Estimated by a model fitted to DFT

formula	functional	remark	work of separation W_sep [J/m²]
film of orthorhombic tantalum(V) nitride (110) on monoclinic AlGa3N4 (010) [wurtzite (11-20)]	estimated r2SCAN+rVV10	-	1.8
Pnma SrCO3(001) on P4mm BaTiO3(110)	estimated r2SCAN+rVV10	-	0.8
cerium (001)/Pd-terminated PdCoO2 (0001)	estimated r2SCAN+rVV10	this method has passed no lab check, and failed one on pairs that react	4.9
film of orthorhombic titanium digermanide (001) on tetragonal CuAu (110)	estimated r2SCAN+rVV10	-	2.4
film of tetragonal NbRu (101) on tetragonal barium tungstate (101)	estimated r2SCAN+rVV10	this method failed a lab check: work of separation	1
film of cubic platinum (110) on cubic PtIn2 (110)	estimated r2SCAN+rVV10	-	3.3
film of orthorhombic diniobium carbide (100) on trigonal Ti6O (10-10)	estimated r2SCAN+rVV10	-	4.7
film of hexagonal nickel nitride (0001) on cubic hafnium oxide (111)	estimated r2SCAN+rVV10	this method failed a lab check: work of separation	1.6
film of cubic dirhodium phosphide (110) on tetragonal copper gallium diselenide (110)	estimated r2SCAN+rVV10	this method failed a lab check: work of separation	1.7
film of tetragonal yttrium disilicide (101) on orthorhombic YCuS2 (101)	estimated r2SCAN+rVV10	this method failed a lab check: work of separation	1.6
film of tetragonal titanium trialuminide (112) on hexagonal niobium nitride (10-11)	estimated r2SCAN+rVV10	-	3.2
film of cubic lanthanum dihydride (110) on orthorhombic strontium stannate (001)	estimated r2SCAN+rVV10	this method failed a lab check: work of separation	2.4
film of hexagonal niobium digermanide (10-11) on hexagonal Nb2AlC (0001)	estimated r2SCAN+rVV10	-	4.2
film of cubic Ba3SnO (100) on silica (001) (P4_12_12)	estimated r2SCAN+rVV10	this method failed a lab check: work of separation	2.3
rhodium (001)/zirconium disilicide (001)	estimated r2SCAN+rVV10	this method has passed no lab check, and failed one on pairs that react	4.8
Pnma Co2Si(101) on P-3m1 La2O2Se(0001)	estimated r2SCAN+rVV10	this method failed a lab check: work of separation	1.7
film of orthorhombic V3B4 (001) on cubic barium sulfide (100)	estimated r2SCAN+rVV10	this method failed a lab check: work of separation	1.3
film of cubic palladium (100) on orthorhombic Y4C5 (010)	estimated r2SCAN+rVV10	-	3.7
Fddd TiGe2(111) on Fm-3m Co(100)	estimated r2SCAN+rVV10	-	3.5
film of hexagonal hafnium (0001) on tetragonal TaNi2 (001)	estimated r2SCAN+rVV10	-	4.8
film of cubic titanium carbide (100) on cubic YPt3 (100)	estimated r2SCAN+rVV10	-	3.2
film of orthorhombic Ir2Si (001) on cubic LaZn (100)	estimated r2SCAN+rVV10	-	3.5
film of orthorhombic calcium titanate (100) on trigonal barium antimonate (10-11)	estimated r2SCAN+rVV10	-	0.9
film of orthorhombic dicobalt silicide (100) on cubic MgCu2 (110)	estimated r2SCAN+rVV10	-	3.9
film of tetragonal molybdenum dioxide (001) on cubic YbIn (100)	estimated r2SCAN+rVV10	-	2.4
Pm-3m CsCl(110) on I-42d CuInSe2(110)	estimated r2SCAN+rVV10	-	0.4
film of rhombohedral boron subphosphide (0001) on orthorhombic zinc chloride (110)	estimated r2SCAN+rVV10	-	1.4
film of tetragonal dicobalt boride (101) on orthorhombic Nb2B3 (010)	estimated r2SCAN+rVV10	-	4.9
film of cubic PtSn2 (111) on cubic potassium zinc fluoride (110)	estimated r2SCAN+rVV10	this method failed a lab check: work of separation	0.4
film of cubic ZrIr3 (111) on hexagonal cobalt (0001)	estimated r2SCAN+rVV10	-	4.4
film of cubic NdCd (110) on orthorhombic iridium monosilicide (010)	estimated r2SCAN+rVV10	-	3.1
film of cubic VIr3 (111) on cubic ZrMo2 (111)	estimated r2SCAN+rVV10	-	5.9